ML-r2SCAN+rVV10 predicts that amorphous tungsten zinc tin boron oxide (W0.32Zn0.29Sn0.2B0.19O1.935) (remark: a learned potential made the glass) has a modulus of elasticity of 62 GPa.

ML-DFT-r2SCAN gives a-B-Mo-Ti-W (39 at.% Mo, 9 at.% Ti and 5 at.% W, balance B) (remark: a learned potential made the glass; the modulus is about 15% above a fully relaxed glass's) a modulus of elasticity of 276 GPa.

ML-DFT-r2SCAN predicts that amorphous Cu-La-Au alloy (22 at.% La and 20 at.% Au, balance Cu) (remark: a learned potential made the glass; the modulus is about 15% above a fully relaxed glass's) has a modulus of elasticity of 55 GPa.

ML-r2SCAN+rVV10 gives amorphous lutetium zirconium aluminum oxide (Lu0.61Zr0.23Al0.16O1.615) (remark: a learned potential made the glass) a modulus of elasticity of 128 GPa.

ML-r2SCAN+rVV10 predicts that amorphous bismuth zirconium silicon oxide (Bi0.53Zr0.24Si0.23O1.735) (remark: a learned potential made the glass) has a modulus of elasticity of 64 GPa.

ML-r2SCAN+rVV10 predicts that amorphous Sb31Ge26S43 (remark: a learned potential made the glass) has a modulus of elasticity of 28.5 GPa.

ML-r2SCAN+rVV10 predicts that amorphous tantalum scandium oxide (Ta0.73Sc0.27O2.23) (remark: a learned potential made the glass) has a modulus of elasticity of 101 GPa.

ML-r2SCAN+rVV10 gives amorphous Al65Zr29Ti6 oxide (remark: a learned potential made the glass) a modulus of elasticity of 147 GPa.

ML-r2SCAN+rVV10 gives a-Bi42.8Sr5.8O13.9N37.5 (remark: a learned potential made the glass) a modulus of elasticity of 37.9 GPa.

ML-r2SCAN+rVV10 gives amorphous Hf51Ge32W17 oxide (remark: a learned potential made the glass) a modulus of elasticity of 80 GPa.

ML-r2SCAN+rVV10 gives amorphous In52Ga35Si13 oxide (remark: a learned potential made the glass) a modulus of elasticity of 103 GPa.

ML-r2SCAN+rVV10 predicts that amorphous Sc97Ni3 oxynitride with 17% N (remark: a learned potential made the glass) has a modulus of elasticity of 142 GPa.

ML-r2SCAN+rVV10 predicts that amorphous aluminum zirconium silicon tantalum oxide (Al0.55Zr0.24Si0.16Ta0.05O1.75) (remark: a learned potential made the glass) has a modulus of elasticity of 128 GPa.

ML-r2SCAN+rVV10 gives amorphous Sr oxynitride with 25% N (remark: a learned potential made the glass) a modulus of elasticity of 44.4 GPa.

ML-r2SCAN+rVV10 gives amorphous Ba61Ti39 oxide (remark: a learned potential made the glass) a modulus of elasticity of 50.5 GPa.

ML-r2SCAN+rVV10 gives amorphous Si62Al22B16 oxynitride with 59% N (remark: a learned potential made the glass) a modulus of elasticity of 171 GPa.

ML-DFT-r2SCAN predicts that a-W-B-Si-Ta (43 at.% B, 8 at.% Si and 5 at.% Ta, balance W) (remark: a learned potential made the glass; the modulus is about 15% above a fully relaxed glass's) has a modulus of elasticity of 285 GPa.

ML-r2SCAN+rVV10 predicts that amorphous C86H14 at 2.206 g/cm³ (remark: a learned potential made the glass) has a modulus of elasticity of 255 GPa.

ML-r2SCAN+rVV10 gives a-Zn42.5Lu5.8Si4.2O23.8N23.8 (remark: a learned potential made the glass) a modulus of elasticity of 105 GPa.

ML-r2SCAN+rVV10 gives a-Se-Ta-S (16 at.% Ta and 9 at.% S, balance Se) (remark: a learned potential made the glass) a modulus of elasticity of 18.9 GPa.

ML-r2SCAN+rVV10 gives a-SiC0.111 (2.153 g/cm3) (remark: a learned potential made the glass) a modulus of elasticity of 112 GPa.

ML-r2SCAN+rVV10 predicts that amorphous Si54Hf23Ga12La11 oxide (remark: a learned potential made the glass) has a modulus of elasticity of 80 GPa.

ML-r2SCAN+rVV10 predicts that amorphous tin zinc indium gallium oxide (Sn0.28Zn0.25In0.25Ga0.22O1.515) (remark: a learned potential made the glass) has a modulus of elasticity of 113 GPa.

ML-r2SCAN+rVV10 gives amorphous silicon tungsten oxide (Si0.62W0.38O2.38) (remark: a learned potential made the glass) a modulus of elasticity of 46.2 GPa.